Values estimated by a neural network.

Si₃Hg₄Ge₂Sb₈As in P1̄, no. 2, (001) facet by ML-r2SCAN+rVV10 -> surface energy 0.37 J m⁻²
SnMgAg₂O₄ in C2/m, no. 12, (021) facet by ML-r2SCAN -> surface energy 0.97 J m⁻²
Pt₆SnCu₁₁Na in R3̄m, no. 166, (101̄4) facet by ML-r2SCAN+rVV10 -> surface energy 1.75 J m⁻²
Y12Sn5Se28 in Pnn2, (100) surface by ML-r2SCAN+rVV10 -> surface energy 0.65 J m⁻²
SrMg9In2 in I41/amd, (101) surface by ML-r2SCAN -> surface energy 0.71 J m⁻²
YAl2Au2 in P-3m1, (10-11) surface by ML-r2SCAN -> surface energy 1.21 J m⁻²
CuIr₂Rh₂ in R3̄m, no. 166, (101̄1) facet by ML-r2SCAN -> surface energy 2.48 J m⁻²
NaRh2 in Fd-3m, (331) surface by ML-r2SCAN -> surface energy 1.39 J m⁻²
NaK₂Sb in Cmcm, no. 63, (010) facet by ML-r2SCAN+rVV10 -> surface energy 0.28 J m⁻²
Cs2ZnH2 in P21/m, (10-1) surface by ML-r2SCAN+rVV10 -> surface energy 0.17 J m⁻²
SnCo₂Np₂Ho₂Ge in P2₁/m, no. 11, (012) facet by ML-r2SCAN -> surface energy 1.20 J m⁻²
ScTi2Fe9 in R-3m, (02-21) surface by ML-r2SCAN -> surface energy 2.44 J m⁻²
Sr₆N₂Se₃ in R3̄c, no. 167, (112̄6) facet by ML-r2SCAN -> surface energy 0.70 J m⁻²
GaZn₂AgS₄ in Pmn2₁, no. 31, (100) facet by ML-r2SCAN -> surface energy 0.44 J m⁻²
Mn₂Ho in Fd3̄m, no. 227, (111) facet by ML-r2SCAN -> surface energy 1.48 J m⁻²
Ga₃Al₂As₃S₃ in Pmm2, no. 25, (010) facet by ML-r2SCAN -> surface energy 0.62 J m⁻²